## bilayer ThSe₃
ML-r2SCAN+rVV10 results
remark: this method failed a lab check
work of separation: 0.277 J m-2

## NiAl on CdSe(10-10)
ML-r2SCAN results
areal energy density of the interface: 1.21 J m-2

## ordered Sc₂.₂₅Al₀.₇₅AsN₂ (Ama2, orthorhombic)
ML-r2SCAN results
high-frequency dielectric constant: 10.0

## amorphous B67Al19Si8Mo6 oxide
ML-r2SCAN with HSE06's shift results
remark: a learned potential made the glass; this method failed a lab check
estimated Tauc optical gap: 4.93 eV

## ScIr2 (Cmmm), (110) surface
ML-r2SCAN+rVV10 results
surface energy: 2.65 J m-2

## TlMnTe2 (I-4m2)
ML-HSE06 results
estimated energy gap: 0.00 eV

## Ge4SiSe6 (Cc), Tl on Ge's site
an ML model of the study of a defect (r2SCAN+rVV10, against HSE06's band edges) results
remark: further charges may be stable
ΔHf of the defect at EF = E_VBM + Eg/2 in its most favorable growth limit: -0.02 eV

## junction between ZnTe and MgSe grown on Ge(110)
ML-HSE06+SOC results
remark: this method failed a lab check
conduction band offset ΔEc (positive if lower in ZnTe): -0.20 eV